Estimated by a model fitted to DFT

ML-r2SCAN+rVV10 predicts that Ti2Se (100)/Ti2O (0001) has a work of separation of 3.6 J/m².

ML-r2SCAN+rVV10 predicts that Cmcm La3TaO7(100) on Pna21 CdP2(110) has a work of separation of 1.1 J/m².

ML-r2SCAN+rVV10 gives Ni3Se2 (10-11)/LuS (100) a work of separation of 1.6 J/m².

ML-r2SCAN+rVV10 gives P4/mmm CoPt(100) on Fm-3m ScSe(100) a work of separation of 2.6 J/m².

ML-r2SCAN+rVV10 gives TaNi2 (001)/BaS3 (001) (remark: this method failed a lab check: work of separation) a work of separation of 3.1 J/m².

ML-r2SCAN+rVV10 predicts that P-3m1 SiTe2(0001) on Fm-3m RbCl(110) (remark: this method failed a lab check: work of separation) has a work of separation of 0.2 J/m².

ML-r2SCAN+rVV10 predicts that FeAl6 (100)/Cu2ZnGeSe4 (101) (remark: this method failed a lab check: work of separation) has a work of separation of 1.5 J/m².

ML-r2SCAN+rVV10 predicts that R-3m PtCoO2(01-12) on I41/amd TbAsO4(100) (remark: this method failed a lab check: work of separation) has a work of separation of 1.2 J/m².